Calculated results with some random noise added

compound; symmetry; system; method; remark; result
alpha-Al2O3; R-3c; C on O's site next to Zn on Al's site; approximate HSE06; -; neutral complex dissociation energy 2.55 eV
wurtzite GaN; P63mc; complex of oxygen replacing a nitrogen atom and tin in place of one gallium atom; approximate HSE06; -; association energy for O_N(+1) + Sn_Ga(+1) + 2 e⁻ → O_N–Sn_Ga(0) 0.89 eV
monoclinic HfO2; -; C_O-Li_i complex; approximate HSE06; "the host may rearrange around C_O–Li_i(+7); C_O–Li_i(+7) may not be converged; the host may rearrange around C_O(+6); C_O(+6) may not be converged"; binding energy at E_F = the host's own trapped hole's level -0.88 eV
diamond cubic Si; Fd-3m; Ge_Si-H_i pair; approximate HSE06; -; E_B (neutral) -0.29 eV
4H-SiC; -; Ge_Si substitutional defect next to Mg at a site normally held by Si; approximate HSE06; -; binding energy (positive if they attract) (Ge_Si(0) + Mg_Si(0) → Ge_Si–Mg_Si(0)) 0.15 eV